Predictions of a model fitted to DFT (not calculations).

[ML-DFT (r2SCAN)] HfN8Sc4Ta3 (space group R-3m): D(E_F) = 0.317 per eV per atom